amorphous Nb62Hf38 alloy (at.%, 2.355 g/cm3) by ML-r²SCAN+rVV10 (remark: a learned potential made the glass) -> energy of formation ΔEf 0.22 eV per atom
a-Hf0.6Al0.4O1.543N0.171 by ML-r²SCAN+rVV10 (remark: a learned potential made the glass) -> energy of formation ΔEf -3.33 eV per atom
a-Ga63Si14N23 (at.%, 2.755 g/cm3) by ML-r²SCAN+rVV10 (remark: a learned potential made the glass) -> energy of formation ΔEf -0.08 eV per atom
a-(Al2O3)0.375(La2O3)0.292(HfO2)0.333 by ML-r²SCAN+rVV10 (remark: a learned potential made the glass) -> energy of formation ΔEf -3.55 eV per atom
amorphous Hf38Co33La24Ta5 oxide by ML-r²SCAN+rVV10 (remark: a learned potential made the glass) -> energy of formation ΔEf -3.20 eV per atom
a-Ge24Se38S38 (at.%) by ML-r²SCAN+rVV10 (remark: a learned potential made the glass) -> energy of formation ΔEf -0.16 eV per atom
a-(PbO)0.642(Bi2O3)0.22(WO3)0.101(Nb2O5)0.038 by ML-r²SCAN+rVV10 (remark: a learned potential made the glass) -> energy of formation ΔEf -1.53 eV per atom
a-(Y2O3)0.638(HfO2)0.276(Al2O3)0.086 by ML-r²SCAN+rVV10 (remark: a learned potential made the glass) -> energy of formation ΔEf -3.77 eV per atom
amorphous Ni38W30B25P7 alloy (at.%) by ML-r2SCAN (remark: a learned potential made the glass) -> energy of formation ΔEf -0.05 eV per atom
a-(SiO2)0.728(MgO)0.133(ZrO2)0.113(Al2O3)0.026 by ML-r²SCAN+rVV10 (remark: a learned potential made the glass) -> energy of formation ΔEf -3.04 eV per atom
a-Ge24Sb45Se31 (at.%) by ML-r²SCAN+rVV10 (remark: a learned potential made the glass) -> energy of formation ΔEf 0.00 eV per atom
a-Zr0.6Pb0.26Si0.14O0.907N0.556 by ML-r²SCAN+rVV10 (remark: a learned potential made the glass) -> energy of formation ΔEf -2.40 eV per atom